# A fitted model's guesses for materials that may not exist

ML-r2SCAN gives amorphous Co–Sc–B (66 at.% Co, 4 at.% Sc and 30 at.% B) (remark: a learned potential made the glass) a mass per unit volume of 7.7 g/cm3.
ML-r2SCAN gives Al and Be on each other's sites in Be6Al7Se16 (space group I-43d) (charge: 0) a site-exchange energy for two neighboring atoms of 0.1 eV.
ML-r2SCAN+rVV10 predicts that C15H11NO2S (space group #2) has an average electron effective mass of 7 m₀.
ML-r2SCAN predicts that the (010) facet of RbHgAlTe3 (space group #14) has an IP of 4.8 eV.
ML-HSE06 + spin-orbit coupling gives the InxAl1−xP (x = 0.625)–GaAs1−xSbx (x = 0.0625) heterointerface grown on In0.375Ga0.625P(001) (remark: this method failed a lab check) a band offset CBM(GaAs0.9375Sb0.0625) − CBM(In0.625Al0.375P) of -0.3 eV.
ML-r2SCAN gives a dilute Zn solute in Cu (space group Fm-3m) a ΔH_sol (elemental solute reference) of -0.3 eV.
ML-r2SCAN predicts that Be2Al3Ge3O11 (space group P-1) (remark: without LO-TO splitting) has an ω_max(Γ) of 941 1/cm.
ML-r2SCAN gives V3CoO (space group P4/mmm) a rigidity modulus of 98 GPa.